Predictions of a model fitted to DFT for real and hypothetical materials.

ML-r2SCAN+rVV10 predicts that amorphous In<sub>24</sub>Sb<sub>16</sub>Se<sub>60</sub> (remark: a learned potential made the glass) has a formation energy of -0.43 eV/atom. ML-r2SCAN+rVV10 gives amorphous Ta47Ti28Si25 oxide (remark: a learned potential made the glass) a formation energy of -3.07 eV/atom. ML-r2SCAN+rVV10 gives amorphous Al76Si15Ba9 oxide (remark: a learned potential made the glass) a formation energy of -3.20 eV/atom. ML-r2SCAN+rVV10 predicts that amorphous 83.7ZrO<sub>2</sub>·16.3Y<sub>2</sub>O<sub>3</sub> (remark: a learned potential made the glass) has a formation energy of -3.73 eV/atom. ML-r2SCAN+rVV10 predicts that amorphous Zn54Ti20Si15W11 oxide (remark: a learned potential made the glass) has a formation energy of -2.33 eV/atom. ML-r2SCAN+rVV10 gives amorphous 87SiO<sub>2</sub>·8GeO<sub>2</sub>·5BaO (remark: a learned potential made the glass) a formation energy of -2.89 eV/atom. ML-r2SCAN+rVV10 predicts that amorphous 47.1Ta<sub>2</sub>O<sub>5</sub>·26.5WO<sub>3</sub>·26.5SiO<sub>2</sub> (remark: a learned potential made the glass) has a formation energy of -2.85 eV/atom. ML-r2SCAN+rVV10 predicts that amorphous Ge<sub>67</sub>As<sub>6</sub>Te<sub>27</sub> (remark: a learned potential made the glass) has a formation energy of 0.14 eV/atom.